These calculated values have been blurred a little, so none is exact.

Next is boron substituted for germanium or silicon at the interface of Ge grown on Si(001) (0.84 x 10^14 cm^-2), where approximate r2SCAN puts the segregation energy (from the interior of Si) at -0.3 eV.
According to approximate r2SCAN, the segregation energy (from the interior of In0.5Ga0.5As) for Cu_i at the In<sub>0.5</sub>Ga<sub>0.5</sub>As/InP(001) heterointerface (0.72 x 10^14 cm^-2) equals 0.0 eV.
Entry for Sc replacing Al or Ga at the interface of Al<sub>0.5</sub>Ga<sub>0.5</sub>As grown on GaAs(001) (0.78 x 10^14 cm^-2): approximate r2SCAN segregation energy (from the interior of Al0.5Ga0.5As) = about -0.03 eV.
Here the segregation energy (from the interior of In0.5Ga0.5As) for Bi in place of As or P at the interface of In0.5Ga0.5As on InP(001) (0.72×10¹⁴ per cm²) is given by approximate r2SCAN as 0.1 eV.
For the segregation energy (from the interior of In0.5Ga0.5P) for C replacing As or P at the interface of In<sub>0.5</sub>Ga<sub>0.5</sub>P grown on GaAs(001) (1.56 x 10^14 cm^-2), the approximate r2SCAN value is about -0.22 eV.
Evaluating the segregation energy (from the interior of Si) for substitutional Al on Ge or Si sites at the Si<sub>0.75</sub>Ge<sub>0.25</sub>/Si(110) interface (1.19 x 10^14 cm^-2) (remark: the alloy is an ordered stand-in) with approximate HSE06 gives -0.19 eV.
For substitutional Sb on Ge or Si sites at the Si<sub>0.75</sub>Ge<sub>0.25</sub>/Si(110) interface (1.19 x 10^14 cm^-2) (remark: the alloy is an ordered stand-in), the approximate r2SCAN segregation energy (from the interior of Si0.75Ge0.25) is about -0.04 eV.
For bismuth substituted for nitrogen at the interface of In<sub>0.25</sub>Ga<sub>0.75</sub>N grown on GaN(0001) (2.85 x 10^14 cm^-2), approximate HSE06 gives the segregation energy (from the interior of GaN) as -0.64 eV.
